# Machine-learning estimates for real and hypothetical materials (not calculations)

[ML-r2SCAN] Sc11Ru4(311) slab (Fm-3m): surface formation energy = 1.52 J/m²
[ML-r2SCAN] La2Au3Ga (Pmm2): shear modulus of elasticity = 23.3 GPa